These calculated values have been blurred a little, so none is exact

Task: estimate the approximate HSE06 result for the 1NN complex of a single Si vacancy with the S_O substitutional defect in alpha-quartz SiO2 (P3221) (remark: the host may rearrange around v_Si(-2)).
Answer: energy lowering upon pairing, S_O(0) + v_Si(-2) → S_O–v_Si(-2) 4.35 eV

Q: What does approximate HSE06 give for the O_N-O_N complex in β-Si3N4 (remark: the host may rearrange around O_N–O_N(-2); the host may rearrange around O_N(-1))?
A: The binding energy of the -2 complex is 0.42 eV.

Task: estimate the approximate HSE06 result for the first-neighbour pair formed by the Ge-on-C substitution and S occupying one C site in C (Fd-3m).
Answer: binding energy (positive if they attract) (Ge_C(0) + S_C(0) → Ge_C–S_C(0)) -0.22 eV

Q: What does approximate HSE06 give for an aluminum atom occupying a hafnium site paired with a hydrogen interstitial in o-HfO2 (Pca21)?
A: The ε(0/-2) above the valence band maximum is 4.38 eV.

Q: What does approximate HSE06 give for the H_i-H_i pair in θ-Al2O3?
A: The energy released by the reaction H_i(-1) + H_i(-1) → H_i–H_i(-2) is -0.2 eV.

Task: estimate the approximate HSE06 result for the nearest-neighbour configuration of In on the Si sublattice and interstitial Na in silicon.
Answer: binding energy (attraction positive) for In_Si(-1) + Na_i(+1) → In_Si–Na_i(0) 0.53 eV

Task: estimate the approximate HSE06 result for Sc on Si's site next to interstitial O in 4H-SiC (remark: at or just beyond a band edge in HSE06).
Answer: energy of the +2/+1 transition above the valence band top -0.46 eV

Task: estimate the approximate HSE06 result for aluminum at a zinc site next to the gallium vacancy in InGaZnO4 (P2/m) (an ordered alloy) (remark: the host may rearrange around Al_Zn–v_Ga(+1); Al_Zn–v_Ga(-2) can rearrange into a lower defect; Al_Zn–v_Ga can rearrange into a lower defect).
Answer: transition level for +1/-2 relative to the VBM 1.79 eV

Q: What does approximate HSE06 give for P on In's site next to Si on In's site in zinc-blende InP?
A: The location of ε(+3/+2) above the valence band edge is 0.29 eV.

Q: What does approximate HSE06 give for a vacancy on the hafnium site in HfSiO4 (I41/amd) (remark: the host may rearrange around v_Hf(+2); the host may rearrange around v_Hf(+1))?
A: The transition level above valence band (+2/+1) is 1.03 eV.

Task: estimate the approximate HSE06 result for the Ge_Ga-S_O pair in β-Ga2O3.
Answer: binding energy for E_F pinned at mid-gap -0.19 eV

Q: What does approximate HSE06 give for a single Be atom replacing Al immediately neighbouring the Zr-on-Al substitution in wurtzite AlN?
A: The charge-neutral pair binding energy is 4.12 eV.